Neural-network predictions:

scandium digermanate [P-31m] was studied in ML-r²SCAN, where its high-frequency dielectric constant ε<sub>∞</sub> (r2SCAN) equals 3.73. Within ML-HSE06, Ca<sub>3</sub>Y<sub>2</sub>Sb<sub>4</sub> [P2<sub>1</sub>2<sub>1</sub>2<sub>1</sub>] is found to have an ε<sub>∞</sub> of 11.8. Within ML-HSE06, ZnFeGeF10 [P21] is found to have an ε<sub>∞</sub> of 2.56. Within ML-r²SCAN, Zn2GeSiN4 [Aem2] is found to have an ε<sub>∞</sub> of 5.12. Within ML-r²SCAN, BaBSi<sub>4</sub>N<sub>7</sub> [P6<sub>3</sub>mc] is found to have an ε<sub>∞</sub> of 4.55. HfGePb<sub>2</sub>O<sub>8</sub> [C2/c] was studied in ML-r²SCAN, where its high-frequency dielectric constant ε<sub>∞</sub> (r2SCAN) equals 5.58. Within ML-r²SCAN, KTl<sub>7</sub>U<sub>2</sub>O<sub>10</sub> [Pm] is found to have a high-frequency dielectric constant ε<sub>∞</sub> (r2SCAN) of 5.55. ZnSbO3F [Cmc21] was studied in ML-HSE06, where its ε<sub>∞</sub> equals 3.51. Within ML-r2SCAN and r2SCAN+rVV10, CuGa<sub>5</sub>Se<sub>4</sub>S<sub>4</sub> [P-42m] is found to have an ε<sub>∞</sub> of 6.91. Ba<sub>4</sub>Ga<sub>4</sub>SnSe<sub>12</sub> [P-42<sub>1</sub>c] was studied in ML-HSE06, where its ε<sub>∞</sub> equals 5.70. La<sub>4</sub>Mn<sub>2</sub>In<sub>4</sub>MoO<sub>17</sub> [P2<sub>1</sub>/c] was studied in ML-HSE06, where its ε<sub>∞</sub> equals 4.67. La2Al3Re3O18 [I41/amd] was studied in ML-r2SCAN+U and HSE06, where its ε<sub>∞</sub> equals 3.20. Within ML-r²SCAN, PbYCsSe<sub>3</sub> [Pnma] is found to have an ε<sub>∞</sub> of 6.32. ScInS<sub>3</sub> [C2/c] was studied in ML-HSE06, where its ε<sub>∞</sub> equals 6.21. Within ML-r²SCAN, C<sub>4</sub>H<sub>5</sub>O<sub>4</sub>NS [P-1] is found to have an ε<sub>∞</sub> of 2.70. GaGeAs [P3m1] was studied in ML-HSE06, on the structure from r2SCAN, where its electronic contribution to the relative permittivity at the HSE06 level equals 12.3.